Source of all values: a machine-learned model estimating the named method's output, not calculations or measurements. Some random noise has been added.

[ML-predicted HSE06] The pair binding energy (energy of the isolated neutral defects minus that of the neutral pair) for the nearest-neighbour configuration of a single Ru interstitial and Te on a host lattice site in Ge (Fd-3m) is 0.98 eV.
With exchange and correlation described by ML-predicted HSE06, the neutral-pair binding energy (positive when the pair is more stable than its separate neutral parts) for the C interstitial in the first coordination shell of one O atom in place of a host Si atom in SiGe, ordered as zinc blende (the real alloy is random) is 2.6 eV.
For germanium with an extra Pt atom between lattice sites sitting right next to the Li-on-Ge substitution, we find the ML-predicted HSE06 pair binding energy (neutral charge states, negative if unbound) to be about 3.20 eV.
For reference, the ML-predicted HSE06 sequential binding energy (energy with which the preformed neutral cluster holds one further neutral interstitial) for the complex formed when an interstitial Fe atom joins the dopant-decorated vacancy SV in germanium is 3.63 eV.
ML-predicted HSE06 predicts the pair binding energy (neutral charge states, negative if unbound) for the Li-on-Si substitution in the first coordination shell of F substituting for Si in SiGe, ordered as zinc blende (the real alloy is random) to be 1.8 eV.
What does ML-predicted HSE06 give for the pair dissociation energy (energy needed to split the neutral pair into isolated neutral defects) of a single Ag interstitial and F occupying one Ge site on neighbouring sites in germanium? 2.3 eV.
Applied to the Pt_i defect added to the vacancy-dopant cluster Al2V in germanium, ML-predicted HSE06 gives the incremental binding energy (separate cluster and interstitial minus the combined complex, all neutral) as 3.59 eV.
In ML-predicted HSE06, the binding energy of the added interstitial associated with the complex formed when an interstitial W atom joins the C4V cluster in silicon (remark: all defects neutral) is about 2.38 eV.
ML-predicted HSE06 predicts the defect-pair binding energy (all species neutral, positive for attraction) for SiGe, ordered as zinc blende (the real alloy is random) containing a single Re atom replacing Si and one Sn atom in place of a host Si atom as nearest neighbours to be 0.4 eV.
With exchange and correlation described by ML-predicted HSE06, the pair binding energy (energy of the isolated neutral defects minus that of the neutral pair) for substitutional Br on the Ge site and one Li atom in an interstitial position side by side in SiGe, ordered as zinc blende (the real alloy is random) is 1.14 eV.
Q: What is the ML-predicted HSE06 binding energy (drop in energy from two distant neutral defects to one neutral pair) for the Mo_Ge substitutional defect directly beside one Au atom in an interstitial position in germanium? A: 1.52 eV.
Method: ML-predicted HSE06; property: interstitial binding energy (relative to the existing neutral cluster and a distant neutral interstitial, positive if bound); structure: a vacancy with one As on neighbouring lattice sites in Si after capturing the Co_i defect; value: about 4.0 eV.
